Cu3Mg2O4Cl2 in No. 139 by ML-PBEsol+U (remark: without LO-TO splitting) -> maximum zone-center phonon frequency (no LO-TO splitting) 635 cm⁻¹